Predictions of a model fitted to DFT for materials that may not exist

MgB$_3$Se$_4$ (space group P4/nmm), diffusion of interstitial magnesium, ion charge: 2, path: the easiest by ML-r²SCAN on a learned potential's paths => migration energy 0.55 eV
Ta$_3$Se$_3$N (space group Fd-3m), nitrogen vacancy migration, path: the easiest by ML-r²SCAN on a learned potential's paths => migration energy 2.55 eV
CaMgSiO$_4$ (space group Pnma), oxygen vacancy migration, ion charge: 1, path: the easiest by ML-r²SCAN+rVV10 on a learned potential's paths => migration energy 0.79 eV
cinnabar-type HgTe, mercury vacancy migration, ion charge: 2, path: the easiest by ML-r²SCAN+rVV10 on a learned potential's paths => migration energy 0.58 eV
monoclinic Tl₃CeSe₃ (space group P2₁/m), thallium vacancy hopping, ion charge: 2, path: the easiest by ML-r²SCAN+rVV10 on a learned potential's paths => migration energy 0.53 eV
Zn$_3$BeS$_4$ (space group I-42m), beryllium vacancy migration, ion charge: 2, path: the easiest by ML-r²SCAN on a learned potential's paths => migration energy 1.70 eV
Ca$_2$La$_2$O$_5$ (space group Cmcm), diffusion of interstitial lanthanum, ion charge: 2, path: the easiest by ML-r²SCAN on a learned potential's paths => migration energy 1.23 eV
LaBO$_3$ (space group P6$_3$cm), lanthanum vacancy migration, ion charge: 3, path: the easiest by ML-r²SCAN on a learned potential's paths => migration energy 2.57 eV